Q: What does ML-r2SCAN+rVV10 shifted to the HSE06 gap give for C10H10F4O2 (space group P-1, no. 2)?
A: The zero-frequency electronic refractive index is 1.6.